ML-r2SCAN+U gives KRbLiGaF6 (R3, No. 146) an effective mass of holes of 16.7 m_e. ML-DFT-r2SCAN gives Ag3SeCl (P2_1, No. 4) an effective mass of holes of 0.99 m_e. ML-r2SCAN+rVV10 gives Li6Y3I7Br8 (C2/m, No. 12) an effective mass of holes of 1.66 m_e. ML-DFT-r2SCAN gives BaZnAlF7 (P2_1/c, No. 14) an effective mass of holes of 19.3 m_e. ML-r2SCAN+rVV10 gives Al12Ga4As8Se9O3 (Cm, No. 8) an effective mass of holes of 0.85 m_e. ML-r2SCAN+rVV10 gives C11H15InZr3O5 (P1) an effective mass of holes of 5.0 m_e. ML-DFT-r2SCAN predicts that MgGaF5 (P-1, No. 2) has an effective mass of holes of 9.7 m_e. ML-r2SCAN+rVV10 predicts that ordered Mg0.5Zn0.5Te (R3m, No. 160) has an effective mass of holes of 0.71 m_e. ML-r2SCAN, averaged at 300 K, over all directions gives LiBe2AlTe4 (P2_1/c, No. 14) a direction-averaged hole mass of 0.67 m_e. ML-DFT-r2SCAN gives AlBS3 (R-3c, No. 167) an effective mass of holes of 0.93 m_e. an ML model of a calculation of effective masses (r2SCAN on HSE06+D3's structure, without spin-orbit coupling) predicts that Cu2GeSiS4 (Pmn2_1, No. 31) has a direction-averaged hole mass of 0.83 m_e. ML-DFT-r2SCAN gives Ba3SO6 (P21/c) an effective mass of holes of 5.1 m_e. ML-r2SCAN+rVV10 gives C28H36N2 (P-1) an effective mass of holes of 7.4 m_e. ML-DFT-r2SCAN gives LiPuTa3TlO12 (P2_1/c, No. 14) an effective mass of holes of 6.2 m_e. ML-DFT-r2SCAN predicts that Nb2GeBi3IrO13 (R-3, No. 148) has an effective mass of holes of 3.9 m_e. ML-r2SCAN+U predicts that MnZnHg2Te2O8 (P-4, No. 81) has an effective mass of holes of 8.5 m_e.